Surrogate-model predictions

Ba3TiS5(001) deposited on strontium molybdate (001) was studied in ML-predicted r2SCAN+rVV10, where its work per unit area to separate the interface into two free surfaces equals 0.61 J m⁻².

Within ML-predicted r2SCAN+rVV10, P-6m2 MoP(10-10) on Im-3m Mo(110) is found to have a work per unit area to separate the interface into two free surfaces of 4.58 J m⁻².

Within ML-predicted r2SCAN+rVV10, FeNi3(110) deposited on dicalcium silicate (100) (remark: this method failed a lab check: work of separation) is found to have a work per unit area to separate the interface into two free surfaces of 1.38 J m⁻².

LiGa(111) deposited on tantalum dioxide (110) was studied in ML-predicted r2SCAN+rVV10, where its work per unit area to separate the interface into two free surfaces equals 1.23 J m⁻².

AlB2-type yttrium disilicide (10-10) deposited on Cu2CdSiS4(010) was studied in ML-predicted r2SCAN+rVV10 (remark: this method failed a lab check: work of separation), where its work per unit area to separate the interface into two free surfaces equals 0.71 J m⁻².

Within ML-predicted r2SCAN+rVV10, P-4m2 InGaSb2(100) [zincblende (110)] on Fm-3m HfO2(110) is found to have a work per unit area to separate the interface into two free surfaces of 0.87 J m⁻².

Within ML-predicted r2SCAN+rVV10, C2/m Nb6C5(11-1) on P-6m2 TaN(10-10) is found to have a work per unit area to separate the interface into two free surfaces of 2.51 J m⁻².

Within ML-predicted r2SCAN+rVV10, the gold(001)/Al-terminated 211 MAX-structured Ta2AlC(0001) interface (remark: this method has passed no lab check, and failed one on pairs that react) is found to have a reversible work per unit area to separate the interface into two free surfaces of 3.46 J m⁻².

cubic tantalum nitride (100) deposited on Ta2GaC(0001) was studied in ML-predicted r2SCAN+rVV10, where its work per unit area to separate the interface into two free surfaces equals 4.04 J m⁻².

the thallium(0001)/tantalum nitride (001) (rock salt type) interface was studied in ML-predicted r2SCAN+rVV10 (remark: this method has passed no lab check, and failed one on pairs that react), where its reversible work per unit area to separate the interface into two free surfaces equals 1.15 J m⁻².

Within ML-predicted r2SCAN+rVV10, TaRu(101) deposited on nickel monoaluminide (110) is found to have a work per unit area to separate the interface into two free surfaces of 4.19 J m⁻².

Within ML-predicted r2SCAN+rVV10, Ir(001) on Mg-ended KMgF3(001) (cubic perovskite structure) (remark: this method failed a lab check: a work of adhesion's change between two substrates) is found to have a reversible work per unit area to separate the interface into two free surfaces of 0.62 J m⁻².

Within ML-predicted r2SCAN+rVV10, Im-3m Li(110) on I4/mcm Ta5Si3(101) is found to have a work per unit area to separate the interface into two free surfaces of 2.17 J m⁻².

Within ML-predicted r2SCAN+rVV10, palladium monosilicide (111) deposited on holmium(10-11) is found to have a work per unit area to separate the interface into two free surfaces of 3.59 J m⁻².

Within ML-predicted r2SCAN+rVV10, copper zinc germanium sulfide (001) deposited on aluminum phosphide (100) is found to have a work per unit area to separate the interface into two free surfaces of 2.04 J m⁻².

zinc germanium phosphide (110) deposited on magnesium oxide (100) was studied in ML-predicted r2SCAN+rVV10, where its work per unit area to separate the interface into two free surfaces equals 0.38 J m⁻².

LaRh(010) deposited on neodymium monosulfide (100) was studied in ML-predicted r2SCAN+rVV10, where its work per unit area to separate the interface into two free surfaces equals 1.54 J m⁻².

Within ML-predicted r2SCAN+rVV10, Mo3Te4(01-12) deposited on barium zirconate (110) (remark: this method failed a lab check: work of separation) is found to have a work per unit area to separate the interface into two free surfaces of 0.63 J m⁻².

Within ML-predicted r2SCAN+rVV10, I4/mmm MoSi2(001) on P212121 Rb2S5(001) (remark: this method failed a lab check: work of separation) is found to have a work per unit area to separate the interface into two free surfaces of 1.1 J m⁻².

Within ML-predicted r2SCAN+rVV10, Nb2B3(010) deposited on dititanium nitride (110) is found to have a work per unit area to separate the interface into two free surfaces of 3.94 J m⁻².

tantalum phosphide (101) deposited on aluminum antimonide (100) was studied in ML-predicted r2SCAN+rVV10 (remark: this method failed a lab check: work of separation), where its work per unit area to separate the interface into two free surfaces equals 2.16 J m⁻².

tetragonal hafnium oxide (100) deposited on MgSe2(110) was studied in ML-predicted r2SCAN+rVV10, where its work per unit area to separate the interface into two free surfaces equals 1.15 J m⁻².

KLaO2(0001) deposited on thulium oxysulfide (0001) was studied in ML-predicted r2SCAN+rVV10, where its work per unit area to separate the interface into two free surfaces equals 0.41 J m⁻².

Within ML-predicted r2SCAN+rVV10, P-3m1 PtS2(0001) on P-3m1 La2O3(01-11) is found to have a work per unit area to separate the interface into two free surfaces of 0.52 J m⁻².